Machine-learning estimates, not calculations

I4₁md NbAs(001) deposited on Pm3̄m YPd₃(110) was studied in ML-estimated r2SCAN+rVV10, where its work of separation equals 3.92 J/m². Within ML-estimated r2SCAN+rVV10, Pm-3n W(111) on Fm-3m Cs2PtCl6(111) (remark: this method failed a lab check: work of separation) is found to have a work of separation of 1.65 J/m². Within ML-estimated r2SCAN+rVV10, Fm-3m VN(100) on Cmcm NiB(111) is found to have a work of separation of 1.72 J/m². Fm3̄m TaC(100) deposited on I4₁/a CaMoO₄(112) was studied in ML-estimated r2SCAN+rVV10 (remark: this method failed a lab check: work of separation), where its work of separation equals 1.11 J/m². Pbcn W₂C(101) deposited on P6₃/mmc NiSb(0001) was studied in ML-estimated r2SCAN+rVV10, where its work of separation equals 4.21 J/m². Within ML-estimated r2SCAN+rVV10, Fm-3m MgS(100) on R-3m Ge4As2Te7(0001) is found to have a work of separation of 0.33 J/m². Within ML-estimated r2SCAN+rVV10, P6₂22 NbSi₂(101̄0) deposited on P4/mmm MnIr(110) is found to have a work of separation of 3.92 J/m². Pm3̄n Nb₃Te(110) deposited on Pm3̄m BaSnO₃(110) was studied in ML-estimated r2SCAN+rVV10 (remark: this method failed a lab check: work of separation), where its work of separation equals 3.32 J/m². Within ML-estimated r2SCAN+rVV10, Cmcm YGe(001) deposited on Fd3̄m YPt₂(110) is found to have a work of separation of 2.68 J/m². I4/m Nb5Te4(100) on I4/mmm NbGa3(101) was studied in ML-estimated r2SCAN+rVV10, where its work of separation equals 1.08 J/m². Pm3̄n Mo₃Ge(100) deposited on I4/m Ti₅Se₄(110) was studied in ML-estimated r2SCAN+rVV10, where its work of separation equals 1.98 J/m². P3̄m1 MgCl₂(0001) deposited on R3̄m RbNdSe₂(0001) was studied in ML-estimated r2SCAN+rVV10, where its work of separation equals 0.18 J/m². P63/mmc Cd(10-10) on Fm-3m LiI(110) was studied in ML-estimated r2SCAN+rVV10 (remark: this method failed a lab check: work of separation), where its work of separation equals 0.28 J/m². F-43m ZnTe(110) on P63/m Si3N4(11-20) was studied in ML-estimated r2SCAN+rVV10, where its work of separation equals 1.36 J/m². P6₃/mmc Tm(0001) deposited on F4̄3m TaRuSb(110) was studied in ML-estimated r2SCAN+rVV10 (remark: this method failed a lab check: work of separation), where its work of separation equals 3.42 J/m². Within ML-estimated r2SCAN+rVV10, Cmcm HfGe₂(010) deposited on Pm3̄n W(110) is found to have a work of separation of 4.29 J/m².